Surrogate-model predictions

## Pm-3n Mo3Si(100) on Cmcm La3TaO7(100)
ML-estimated r2SCAN+rVV10 results
remark: this method failed a lab check: work of separation
work of separation: 1.63 J/m²

## Re(0001) (P63/mmc) grown on Tm(10-10) (P63/mmc)
ML-estimated r2SCAN+rVV10 results
work of separation: 3.74 J/m²

## TmTl(100) (Pm-3m) grown on BiVO4(010) (Pbcn)
ML-estimated r2SCAN+rVV10 results
remark: this method failed a lab check: work of separation
work of separation: 3.29 J/m²

## Rh2S3(100) (Pbcn) grown on Ba2PdF6(100) (Cmce)
ML-estimated r2SCAN+rVV10 results
work of separation: 1 J/m²

## Co2B(101) (I4/mcm) grown on CaTiO3(001) (Pnma)
ML-estimated r2SCAN+rVV10 results
remark: this method failed a lab check: work of separation
work of separation: 1.21 J/m²

## tungsten carbide-type MoC(10−11) with an Ir(001) overlayer
ML-estimated r2SCAN+rVV10 results
remark: this method has passed no lab check, and failed one on pairs that react
work of separation: 5.48 J/m²

## Fd-3m LaRu2(111) on R-3c GaF3(0001)
ML-estimated r2SCAN+rVV10 results
remark: this method failed a lab check: work of separation
work of separation: 3.23 J/m²

## NbAs(001) (I41md) grown on GeTe(11-20) (R3m)
ML-estimated r2SCAN+rVV10 results
remark: this method failed a lab check: work of separation
work of separation: 2.89 J/m²